Estimated by a model fitted to DFT

2H-WS2 [P63/mmc], nearest-neighbour pair of a single Li atom replacing W and Cu at an interstitial site | estimated HSE06 (remark: shallow levels aren't counted) | E(-1/-2) − E_VBM: 0.56 eV
germanium, C on Ge's site next to interstitial Cr | surrogate HSE06 (remark: shallow levels aren't counted) | transition level for +1/0 relative to the VBM: 0.49 eV
wurtzite GaN [P63mc], Sn_Ga substitution next to an extra, interstitial Fe atom | ML-predicted HSE06 (remark: shallow levels aren't counted) | ε(+2/+1) referenced to the valence band edge: 2.04 eV
zinc-blende GaP, interstitial C beside substitutional N on the P sublattice | estimated HSE06 (remark: shallow levels aren't counted) | position of the +2/+1 level above the VBM: 0.18 eV
β-Si3N4, Cd on Si's site next to Ge on Si's site | ML-predicted HSE06 (remark: shallow levels aren't counted) | location of ε(-2/-4) above the valence band edge: 5.41 eV
fluorite CaF2, In_Ca-Ni_i complex | surrogate HSE06 (remark: shallow levels aren't counted) | transition level above valence band (+1/-1): 7.6 eV
zinc-blende BN, nearest-neighbor pair of a Ni atom at an interstitial site and Sn substituting for B | surrogate HSE06 (remark: shallow levels aren't counted) | transition level above valence band (+2/+1): 1.99 eV
4H-SiC, B at a site normally held by Si and Sn substituting for Si side by side | surrogate HSE06 (remark: shallow levels aren't counted) | thermodynamic charge transition level (0/-1) from the valence band: 0.4 eV
theta-Al2O3 [C2/m], complex of substitutional Ga on the O site and As on the Al sublattice at nearest-neighbour separation | ML-predicted HSE06 (remark: shallow levels aren't counted) | thermodynamic charge transition level (+7/+5) from the valence band: 0.45 eV
SiGe, ordered as zinc blende (the real alloy is random), As on Si's site next to Au on Ge's site | estimated HSE06 (remark: shallow levels aren't counted) | transition level above valence band (-1/-2): 1.01 eV
monoclinic HfO2 [P21/c], complex of a Ca atom occupying a Hf site and Fe on the Hf site | ML-HSE06 (remark: shallow levels aren't counted) | (0/-1) level measured from the valence band maximum: 0.99 eV
cubic diamond (C), complex of Be on the C site and Bi replacing a C atom | ML-HSE06 (remark: shallow levels aren't counted) | +1/0 charge-state transition energy above the VBM: 2.56 eV